# Output of a DFT surrogate for known or invented materials

amorphous Pr0.8Y0.2O1.29N0.14 on top of AlGaAs2 was studied in ML-r2SCAN with hybrid band edges (remark: a learned potential made the glass; this method failed a lab check; 4f levels left out), where its conduction band offset Ec(Pr0.8Y0.2O1.29N0.14) − Ec(AlGaAs2) equals 0.9 eV. Within ML-r2SCAN with hybrid band edges, amorphous P0.9La0.1O2.4 on top of GaN (remark: a learned potential made the glass; this method failed a lab check) is found to have a conduction band offset Ec(P0.9La0.1O2.4) − Ec(GaN) of 4.9 eV. Within ML-r2SCAN with hybrid band edges, amorphous Si0.6Sn0.4O2 on top of Ge (remark: a learned potential made the glass; this method failed a lab check) is found to have a conduction band offset Ec(Si0.6Sn0.4O2) − Ec(Ge) of 1.4 eV. amorphous B0.6Nb0.4O1.9 on top of GaN was studied in ML-r2SCAN with hybrid band edges (remark: a learned potential made the glass; this method failed a lab check), where its conduction band offset Ec(B0.6Nb0.4O1.9) − Ec(GaN) equals 1.4 eV.